Mn<sub>8</sub>Pd<sub>15</sub>Sc<sub>9</sub>Ti<sub>5</sub> (space group P-42m, No. 111) by ML-r2SCAN meta-GGA => interband contribution to ε<sub>2</sub> at 1.25 eV 27
AgAu<sub>2</sub>Sn (space group P4/mmm, No. 123) by ML-r2SCAN meta-GGA => interband contribution to ε<sub>2</sub> at 1.25 eV 36
Al<sub>3</sub>Ir<sub>10</sub>Ru<sub>5</sub>Ta<sub>12</sub>Zr<sub>6</sub> (space group Pmm2, No. 25) by ML-r2SCAN meta-GGA => interband contribution to ε<sub>2</sub> at 1.25 eV 29
BCaNi<sub>2</sub>Rh (space group P4/mmm, No. 123) by ML-r2SCAN meta-GGA => interband contribution to ε<sub>2</sub> at 1.25 eV 43
Bi<sub>4</sub>Pt<sub>3</sub>Rh (space group P2/m, No. 10) by ML-r2SCAN meta-GGA => interband contribution to ε<sub>2</sub> at 1.25 eV 35
CaZr4As5 (space group Immm) by ML-r2SCAN+rVV10 => interband contribution to ε<sub>2</sub> at 1.25 eV 10
CaAsVCu2 (space group I-4m2) by ML-r2SCAN meta-GGA => interband contribution to ε<sub>2</sub> at 1.25 eV 18
HoO<sub>4</sub>Pt<sub>8</sub>Si<sub>10</sub>V<sub>4</sub> (space group P6/mmm, No. 191) by ML-r2SCAN meta-GGA => interband contribution to ε<sub>2</sub> at 1.25 eV 18
GaInMgRu (space group F-43m, No. 216) by ML-r2SCAN meta-GGA => interband contribution to ε<sub>2</sub> at 1.25 eV 13
ordered Sr<sub>0.25</sub>Ca<sub>0.75</sub>Sn<sub>3</sub> (space group P4/mmm, No. 123) by ML-r2SCAN meta-GGA => interband contribution to ε<sub>2</sub> at 1.25 eV 61
CaMg<sub>5</sub> (space group P-62m, No. 189) by ML-r2SCAN meta-GGA => interband contribution to ε<sub>2</sub> at 1.25 eV 33
AgV3S6 (space group P63/mcm) by ML-r2SCAN meta-GGA => interband contribution to ε<sub>2</sub> at 1.25 eV 7
Y4SnSiSe2 (space group P2/m) by ML-r2SCAN+rVV10 => interband contribution to ε<sub>2</sub> at 1.25 eV 14
ordered Zr<sub>0.5</sub>Ti<sub>0.5</sub>NiGe<sub>2</sub> (space group P4mm, No. 99) by ML-r2SCAN meta-GGA => interband contribution to ε<sub>2</sub> at 1.25 eV 32
B<sub>6</sub>Rh<sub>12</sub>Zn (space group Im-3, No. 204) by ML-r2SCAN meta-GGA => interband contribution to ε<sub>2</sub> at 1.25 eV 35
LaPPt<sub>5</sub> (space group P4/mmm, No. 123) by ML-r2SCAN meta-GGA => interband contribution to ε<sub>2</sub> at 1.25 eV 26
AgAu<sub>8</sub>CaZn (space group Cc, No. 9) by ML-r2SCAN meta-GGA => interband contribution to ε<sub>2</sub> at 1.25 eV 30
AsSc<sub>4</sub>SnTe<sub>2</sub> (space group P2/m, No. 10) by ML-r2SCAN meta-GGA => interband contribution to ε<sub>2</sub> at 1.25 eV 13
AgGaZr (space group Imm2, No. 44) by ML-r2SCAN meta-GGA => interband contribution to ε<sub>2</sub> at 1.25 eV 24
CrIrNi<sub>2</sub> (space group I-4m2, No. 119) by ML-r2SCAN meta-GGA => interband contribution to ε<sub>2</sub> at 1.25 eV 49
AgSb4Sc4 (space group C2/m) by ML-r2SCAN meta-GGA => interband contribution to ε<sub>2</sub> at 1.25 eV 17
AlHfNiPd (space group Cm, No. 8) by ML-r2SCAN meta-GGA => interband contribution to ε<sub>2</sub> at 1.25 eV 21
Ir<sub>2</sub>LaO<sub>8</sub>Y (space group P4/mbm, No. 127) by ML-r2SCAN meta-GGA => interband contribution to ε<sub>2</sub> at 1.25 eV 5.2
MgSb<sub>5</sub>Sc<sub>6</sub> (space group Immm, No. 71) by ML-r2SCAN meta-GGA => interband contribution to ε<sub>2</sub> at 1.25 eV 15
Be<sub>3</sub>Ge<sub>2</sub>PdSr<sub>3</sub> (space group P-62m, No. 189) by ML-r2SCAN meta-GGA => interband contribution to ε<sub>2</sub> at 1.25 eV 16
CaIn<sub>5</sub>N<sub>6</sub> (space group P4/ncc, No. 130) by ML-r2SCAN meta-GGA => interband contribution to ε<sub>2</sub> at 1.25 eV 1.9
GePd<sub>9</sub>Zr<sub>2</sub> (space group P4/mmm, No. 123) by ML-r2SCAN meta-GGA => interband contribution to ε<sub>2</sub> at 1.25 eV 32
Cu5Au2Al2 (space group C2/m) by ML-r2SCAN meta-GGA => interband contribution to ε<sub>2</sub> at 1.25 eV 23
AuNbRh<sub>2</sub> (space group Pmmn, No. 59) by ML-r2SCAN meta-GGA => interband contribution to ε<sub>2</sub> at 1.25 eV 37
Sc6RhAu5 (space group Immm) by ML-r2SCAN meta-GGA => interband contribution to ε<sub>2</sub> at 1.25 eV 7
In<sub>3</sub>Sc<sub>3</sub>Te<sub>8</sub>Zr (space group R-3m, No. 166) by ML-r2SCAN+rVV10 => interband contribution to ε<sub>2</sub> at 1.25 eV 6
NZr<sub>2</sub> (space group P-31m, No. 162) by ML-r2SCAN meta-GGA => interband contribution to ε<sub>2</sub> at 1.25 eV 22